{"formula": "C2/m HgCdO2(11-1) on F-43m InAs(110)", "xc": "ML-r2SCAN+rVV10 with HSE06 band edges", "valence-band offset (HgCdO2 minus InAs) [eV]": -1.4}
{"formula": "hexagonal beryllium oxide (11-20)/orthorhombic SrCaGe(101)", "xc": "ML-r2SCAN+rVV10 with HSE06 band edges", "valence-band offset (BeO minus SrCaGe) [eV]": -5.5}
{"formula": "cubic strontium fluoride (111)/fluorite calcium fluoride (110), lattice match 4", "xc": "ML-r2SCAN+rVV10 with HSE06 band edges", "valence-band offset (SrF2 minus CaF2) [eV]": 0.1}
{"formula": "rock-salt cadmium oxide (100)/cubic potassium bromide (100)", "xc": "ML-r2SCAN+rVV10 with HSE06 band edges", "valence-band offset (CdO minus KBr) [eV]": 1.5}
{"formula": "monoclinic SrBi2O4(100)/hexagonal tungsten diselenide (0001)", "xc": "ML-r2SCAN+rVV10 with HSE06 band edges", "valence-band offset (SrBi2O4 minus WSe2) [eV]": -0.5}
{"formula": "orthorhombic BaAu2P4(001)/hexagonal barium nickelate (10-10)", "xc": "ML-r2SCAN+rVV10 with HSE06 band edges", "valence-band offset (BaAu2P4 minus BaNiO3) [eV]": 2.2}
{"formula": "orthorhombic strontium pyroniobate (010)/half-Heusler NdPdBi(110)", "xc": "ML-r2SCAN+rVV10 with HSE06 band edges", "remark": "4f levels left out", "valence-band offset (Sr2Nb2O7 minus NdPdBi) [eV]": -4.2}
{"formula": "rhombohedral cadmium chloride (0001)/hexagonal SrTa4O11(11-20)", "xc": "ML-r2SCAN+rVV10 with HSE06 band edges", "valence-band offset (CdCl2 minus SrTa4O11) [eV]": -1.2}
{"formula": "tetragonal rubidium azide (101)/perovskite gadolinium orthogallate (100)", "xc": "ML-r2SCAN+rVV10 with HSE06 band edges", "remark": "4f levels left out", "valence-band offset (RbN3 minus GdGaO3) [eV]": 0.6}
{"formula": "cubic copper(I) iodide (110)/hexagonal cadmium sulfide (0001)A", "xc": "ML-r2SCAN+rVV10 with HSE06 band edges", "valence-band offset (CuI minus CdS) [eV]": 1.2}
{"formula": "wurtz-stannite Cu2MgSiS4(010)/cubic aluminum phosphide (110)", "xc": "ML-r2SCAN+rVV10 with HSE06 band edges", "valence-band offset (Cu2MgSiS4 minus AlP) [eV]": 0.0}
{"formula": "R-3c Al2O3(0001) on Pnma BaCu2S2(001)", "xc": "ML-r2SCAN+rVV10 with HSE06 band edges", "valence-band offset (Al2O3 minus BaCu2S2) [eV]": -3.4}
{"formula": "pyroxene-type BiGaO3(100)/silicon carbide (100) [F-43m], lattice match 2", "xc": "ML-r2SCAN+rVV10 with HSE06 band edges", "valence-band offset (BiGaO3 minus SiC) [eV]": -1.0}
{"formula": "Pmmm KAuO2(011) on F-43m GaAs(110)", "xc": "ML-r2SCAN+rVV10 with HSE06 band edges", "valence-band offset (KAuO2 minus GaAs) [eV]": -1.8}
{"formula": "trigonal lanthanum oxide (0001)/cubic beryllium sulfide (111)B", "xc": "ML-r2SCAN+rVV10 with HSE06 band edges", "valence-band offset (La2O3 minus BeS) [eV]": -0.8}
{"formula": "hexagonal InGaO3(0001)/tetragonal silver gallium sulfide (101)", "xc": "ML-r2SCAN+rVV10 with HSE06 band edges", "valence-band offset (InGaO3 minus AgGaS2) [eV]": -2.4}